Rough figures, taken from calculations and perturbed at random

formula, symmetry, system, theory, remark, result
4H-SiC, -, chlorine atom occupying a carbon site paired with silicon at a carbon site, approximate HSE06, -, +2/+1 ionization level above the VBM 1.68 eV
HfZrO4, Pc, "complex of a La_Zr substitution and a Ta_Hf substitution, an ordered alloy", approximate HSE06, -, thermodynamic charge transition level (+1/0) from the valence band 0.91 eV
cubic diamond (C), -, nearest-neighbour configuration of the As_C substitutional defect and the P-on-C substitution, approximate HSE06, As_C–P_C(0) has rearranged away from the named sites; the host may rearrange around As_C–P_C(0), "complex binding energy, As_C(0) + P_C(0) → As_C–P_C(0) 0.99 eV"
β-Si3N4, -, nearest-neighbor pair of Hf at a Si site and Hf in place of one Si atom, approximate HSE06, -, binding energy (positive if they attract) (Hf_Si(-1) + Hf_Si(0) → Hf_Si–Hf_Si(-1)) 0.69 eV
zinc-blende GaP, F-43m, vacancy on the P sublattice in the first coordination shell of interstitial H, approximate HSE06, v_P–H_i can rearrange into a lower defect; v_P can rearrange into a lower defect, binding energy (positive if they attract) (v_P(-1) + H_i(+1) → v_P–H_i(0)) 1.82 eV
polar orthorhombic HfO2, -, Y_Hf substitutional defect immediately neighbouring the Ta_Hf substitutional defect, approximate HSE06, some electrons of Ta_Hf–Y_Hf(-3) may be the host's own; some electrons of Ta_Hf–Y_Hf(-4) may be the host's own, -3/-4 ionization level above the VBM 5.68 eV
diamond cubic Si, Fd-3m, Bi on Si's site next to Sb on Si's site, approximate HSE06, -, binding energy for E_F pinned at mid-gap -0.69 eV
BN, -, "La atom at an interstitial site [+3], zinc-blende", approximate HSE06, "In r2SCAN a form with the displaced host atom further from the guest, or the host further rearranged, lies up to 1.0 eV below the lowest compact form", migration enthalpy (in all three dimensions) 3.47 eV
romarchite (SnO), -, F_O-V_O pair, approximate HSE06, -, association energy for F_O(+1) + v_O(0) → F_O–v_O(+1) -0.02 eV
SiGe, F-43m, "0 state of S_i, ordered zinc-blende", approximate HSE06, "The program warned of excitonic_instability at the lowest form or on the highest hop, so an electronic state may not be the lowest; At the highest saddle the closed shell isn't the lowest electronic state", hopping barrier for long-range diffusion (in all three dimensions) 1.83 eV
rhombohedral LaAlO3, -, strontium on the lanthanum site beside magnesium at an aluminum site, approximate HSE06, -, 0/-2 level relative to the VBM 0.25 eV
InGaZnO4, P2/m, "nearest-neighbor pair of magnesium in place of one zinc atom and fluorine on the oxygen site, an ordered alloy", approximate HSE06, -, binding energy (positive if they attract) (Fermi level at mid-gap) 0.54 eV
ZnS, F-43m, "migration of interstitial Ni, zinc-blende, charge +1, unpaired electrons: 1", approximate r2SCAN, "The lowest form's or the saddle's largest moves, in the smaller cell and then in HSE06, add up to over 0.8 Å, so HSE06's value is less sure", migration barrier (in all three dimensions) 0.5 eV
AlN, -, "Pt in interstitial configuration with charge 0, wurtzite", approximate r2SCAN, -, kinetic barrier to long-range diffusion (within the (0 0 1) plane) 1.27 eV
c-In2O3, -, In vacancy beside Ti on the In site, approximate HSE06, -, neutral complex dissociation energy 1.35 eV
ZnTe, F-43m, "migration of interstitial zirconium, zinc-blende, charge +2, unpaired electrons: 2", approximate r2SCAN, "The search reached its limit of time before it had tried every likely hop, so a lower path is likelier than usual; If the spin changes on the way, to 0 unpaired electrons, the barrier in r2SCAN could be as low as 1.25 eV", kinetic barrier to long-range diffusion (in all three dimensions) 1.34 eV